NbMn4Ni15 (P4/mmm) was studied in ML-r2SCAN, where its reflectance at 550 nm equals 61 %.

tetragonal HgF (mercurous fluoride) (I4/mmm) was studied in ML-r²SCAN+rVV10, where its me* along c equals 0.4 mₑ.